Estimates for ideal, clean interfaces

Task: estimate the ML-estimated r2SCAN+rVV10 result for Fm-3m Pt(100) on R-3m Ba3V2O8(01-15) (remark: this method failed a lab check: work of separation).
Answer: ideal work of separation 1.16 J m-2

Q: What does ML-estimated r2SCAN+rVV10 give for rhombohedral Bi(0001) on TiO$_{2}$(110) (P4$_{2}$/mnm) (remark: this method failed a lab check: work of separation)?
A: The ideal work of separation is 0.37 J m-2.

Task: estimate the ML-estimated r2SCAN+rVV10 result for D03 LaMg$_{3}$(110) on rhombohedral Sb$_{2}$Te$_{3}$(0001) (remark: this method failed a lab check: work of separation).
Answer: ideal work of separation 1.02 J m-2

Q: What does ML-estimated r2SCAN+rVV10 give for trigonal BaMg$_{2}$Bi$_{2}$(0001) on α-B$_{6}$O(0001)?
A: The ideal work of separation is 1.64 J m-2.

Q: What does ML-estimated r2SCAN+rVV10 give for orthorhombic Zn$_{2}$SnO$_{4}$(010) [spinel (110)] on monoclinic Al$_{2}$O$_{3}$(100)?
A: The ideal work of separation is 1.4 J m-2.

Q: What does ML-estimated r2SCAN+rVV10 give for hexagonal LaZn$_{5}$(11$\bar{2}$1) on rhombohedral KPrTe$_{2}$(10$\bar{1}$4) (remark: this method failed a lab check: work of separation)?
A: The ideal work of separation is 0.94 J m-2.

Task: estimate the ML-estimated r2SCAN+rVV10 result for 1T-PtTe$_{2}$(0001) on rhombohedral Sb$_{2}$TeSe$_{2}$(0001) (remark: this method failed a lab check: work of separation).
Answer: ideal work of separation 0.4 J m-2

Task: estimate the ML-estimated r2SCAN+rVV10 result for tetragonal NbPd$_{3}$(001) on tetragonal ZnGeP$_{2}$(110) (remark: this method failed a lab check: work of separation).
Answer: ideal work of separation 3.04 J m-2

Q: What does ML-estimated r2SCAN+rVV10 give for rhombohedral NaHoS$_{2}$(10$\bar{1}$4) on orthorhombic SrBi$_{2}$Ta$_{2}$O$_{9}$(100)?
A: The ideal work of separation is 1.08 J m-2.

Q: What does ML-estimated r2SCAN+rVV10 give for Fm-3m Li2Se(111) on Fm-3m SrO(100)?
A: The ideal work of separation is 0.87 J m-2.

Q: What does ML-estimated r2SCAN+rVV10 give for Cmcm YGe(010) on C2 BaTi2O5(001) (remark: this method failed a lab check: work of separation)?
A: The ideal work of separation is 0.92 J m-2.

Q: What does ML-estimated r2SCAN+rVV10 give for I4/m Hf5Te4(110) on I4/mmm In(110)?
A: The ideal work of separation is 0.98 J m-2.